Surrogate-model predictions

copper dialuminide (110) on BaMoO$_{3}$(111) was studied in ML-predicted r2SCAN+rVV10, where its work of separation per unit area equals 2.4 J/m².

cobalt aluminide (111) on palladium monogermanide (111) was studied in ML-predicted r2SCAN+rVV10, where its work of separation per unit area equals 4 J/m².